Estimates for ideal, clean interfaces

## R-3m As(0001) on R-3m YOF(01-12)
ML-estimated r2SCAN+rVV10 results
remark: this method failed a lab check: work of separation
work of separation: 0.51 J/m²

## rhombohedral NaHoS2(10-14)/cubic CsPbCl3(100) interface
ML-estimated r2SCAN+rVV10 results
work of separation: 0.64 J/m²

## tetragonal HfSiS(001)/body-centered cubic Li(111) interface
ML-estimated r2SCAN+rVV10 results
work of separation: 1.12 J/m²

## Fm-3m Co2FeAl(100) on Pnma ZrPtGe(100)
ML-estimated r2SCAN+rVV10 results
work of separation: 4.41 J/m²

## CsCl-type YAg(110)/cubic YMg(110) interface
ML-estimated r2SCAN+rVV10 results
work of separation: 1.9 J/m²

## I4/mmm NbGa3(001) on P-43m Cu3TaS4(100)
ML-estimated r2SCAN+rVV10 results
remark: this method failed a lab check: work of separation
work of separation: 1.66 J/m²

## NaCl-type InTe(111)/orthorhombic MoP2(111) interface
ML-estimated r2SCAN+rVV10 results
work of separation: 1.23 J/m²

## cubic Ir(110)/orthorhombic ZrGe2(001) interface
ML-estimated r2SCAN+rVV10 results
work of separation: 4.45 J/m²